Machine-learning estimates for real and hypothetical materials (not simulated directly):

1. PdSeSn (#29): ML-rev-vdW-DF2 estimated band gap 0.00 eV
2. AlInO7Sc3 (#62): ML-r²SCANh estimated band gap 2.18 eV
3. Cu2In2Se8Zr3 (#12): ML-r2SCAN estimated band gap 0.49 eV
4. Hf4ZrCRu4 (P-6): ML-r2SCAN estimated band gap 0.00 eV